Predictions of a model fitted to DFT.

When monoclinic Cd2AsO4H (space group No. 4) is calculated with ML-r²SCAN, the widest phonon gap is 2313 cm-1. We ran ML-r²SCAN+rVV10 on cubic LiBr (space group No. 225) and found that its widest phonon gap is 28 cm-1. We ran ML-r²SCAN on triclinic AlVSr2O6 (space group No. 2) and found that its widest phonon gap is 76 cm-1. When trigonal Sb2CoW6 (space group No. 162) is calculated with ML-r²SCAN, the widest phonon gap is 0 cm-1.